SrHgBr<sub>4</sub>(110) (space group I4<sub>1</sub>/a, #88) by ML-r2SCAN => ionization potential 7.06 eV
ZrSn2O6 (space group Pbcn), (211) surface by ML-r2SCAN+U => ionization potential 7.02 eV
HgZn3(CN2)4 (space group I-42m), (103) surface by ML-r2SCAN+rVV10 => ionization potential 5.81 eV
Mg(NO2)F3 (space group P42), (210) surface by ML-r2SCAN+rVV10 => ionization potential 8.24 eV
CeZr<sub>11</sub>O<sub>24</sub>(01-1) (space group P1, #1) by ML-r2SCAN => ionization potential 6.74 eV
As2Te3 (space group C2/m), (10-1) surface by ML-r2SCAN+rVV10 => ionization potential 4.95 eV
LaAlPb<sub>2</sub>O<sub>5</sub>(010) (space group Cm, #8) by ML-r2SCAN => ionization potential 5.42 eV
Ca2ZnO3 (space group Cmc21), (100) surface by ML-r2SCAN => ionization potential 4.29 eV
LiHCl2 (space group R-3m), (01-12) surface by ML-r2SCAN => ionization potential 8.05 eV
RbPbAsO4 (space group Pnma), (101) surface by ML-r2SCAN+U => ionization potential 5.41 eV
AlSiO<sub>3</sub>(0001) (space group R-3, #148) by ML-r2SCAN => ionization potential 6.04 eV
Li<sub>2</sub>Mn<sub>3</sub>O<sub>6</sub>(111) (space group Pm, #6) by ML-r2SCAN+U => ionization potential 5.16 eV
NdTl3O6 (space group Cm), (010) surface by ML-r2SCAN (remark: 4f levels left out) => ionization potential 6.18 eV
Sr<sub>2</sub>GeO<sub>3</sub>(110) (space group P2<sub>1</sub>/c, #14) by ML-r2SCAN => ionization potential 4.18 eV
KRhNiF<sub>6</sub>(110) (space group F-43m, #216) by ML-r2SCAN+U => ionization potential 6.72 eV
CaSn2O5 (space group Cmcm), (110) surface by ML-r2SCAN => ionization potential 6.36 eV
KGaSiSe<sub>4</sub>(010) (space group Pc, #7) by ML-r2SCAN => ionization potential 5.53 eV
Ba<sub>4</sub>Sb<sub>2</sub>O(001) (space group I4/mmm, #139) by ML-r2SCAN => ionization potential 3.09 eV
SiCl<sub>2</sub>Br(001) (space group C2/m, #12) by ML-r2SCAN+rVV10 => ionization potential 7.45 eV
SrGe3SiO9 (space group P-6c2), (11-22) surface by ML-r2SCAN => ionization potential 6.57 eV
CdC<sub>2</sub>O<sub>2</sub>N<sub>2</sub>H<sub>6</sub>Br<sub>2</sub>(112) (space group P-1, #2) by ML-r2SCAN+rVV10 => ionization potential 6.81 eV
Mg<sub>3</sub>Se<sub>2</sub>S(010) (space group Cc, #9) by ML-r2SCAN+rVV10 => ionization potential 6.53 eV
ordered Sr<sub>0.25</sub>Ca<sub>0.75</sub>Cl<sub>2</sub>(211) (space group Pm-3m, #221) by ML-r2SCAN => ionization potential 7.26 eV
MgVSiO<sub>4</sub>(001) (space group Imma, #74) by ML-r2SCAN+U => ionization potential 4.09 eV